Task: estimate the ML model of a dielectric-dependent hybrid + spin-orbit coupling result for PbHf0.25Sn0.75O3/Ba0.5Sr0.5Zr0.75Sn0.25O3 on SrTiO3(001) (remark: this method failed a lab check).
Answer: hole barrier from the first layer into the second 1.11 eV

Task: estimate the ML-r2SCAN result for LiHoSn(10-10) surface (P6$_3$mc, #186).
Answer: work function 3.05 eV

Q: What does ML-r2SCAN+rVV10 give for the (01-1) surface of Cs6Na3Np4SbTe14 (P1)?
A: The surface energy is 0.32 J/m².

Q: What does ML-r2SCAN with HSE06 band edges give for Mn substituting for Ba (Mn$_\text{Ba}$) in β-BaB$_4$O$_7$ (remark: further charges may be stable)?
A: The transition level above valence band (+1/0) is 1.74 eV.

Q: What does ML-r2SCAN give for a neutral vacant In site (Va$_\text{In}$) in Ta$_2$In$_2$N (R-3m, #166) (under indium-rich conditions)?
A: The formation energy is 1.36 eV.

Q: What does ML-HSE06 give for C18H16N2S2 (P21/c)?
A: The predicted band gap is 3.38 eV.

Task: estimate the ML-r2SCAN+rVV10 result for CoSi(001) with a Re(0001) overlayer (remark: this method failed a lab check).
Answer: work of separation 4.38 J/m²

Q: What does ML-r2SCAN+rVV10 give for the Pd(100)/monolayer BiOBr junction?
A: The unrelaxed work of separation is 0.80 J/m².